Crystal	Space group	Theory	Remark	Result
GaInSe3	#9	ML-DD-RSH-CAM with spin-orbit coupling	-	estimated bandgap 2.24 eV
Co(0001) bonded to Ti-terminated PbTiO3(100)	-	ML-r²SCAN+rVV10	this method failed a lab check	W_sep 1.60 J/m²
La0.5Y0.5Al0.75In0.25O3/La0.5Y0.5Al0.25Lu0.75O3 on NdScO3(001)	-	an ML model of a dielectric-dependent hybrid with spin–orbit coupling	this method failed a lab check	VBM of La0.5Y0.5Al0.75In0.25O3 relative to La0.5Y0.5Al0.25Lu0.75O3 -0.55 eV
β-Ga2O3(001) contacted by PdSn4	-	ML-r²SCAN with HSE06 band edges	this method failed a lab check	n-type barrier height 0.95 eV